Estimates, from a fitted model

ML-estimated static permittivity:
Zn0.35Mn2.65O4: 12.3
PbZr0.42Ti0.58O3: 331
BaBr2O7H0.6K1.4: 7.4
Cs6Rb3Ga2Ni3F21: 6.3
Tutton salt ZnCs2H12S2O14: 5.6
TaLaSiSe6: 18.6
Dy13La3O24: 15.5
WBr2O6: 10.6
PrZrNbO6: 33.1
PdV2O6: 14.1
Cd2Si3GeO10: 8.6
Na2H3ClO5: 5.3
Zr3Ho4Sr3B2O18: 19.6
Zn2GeS4: 8.8
C2/c InAsO4: 8.8
La1.48Y0.52O3: 17.4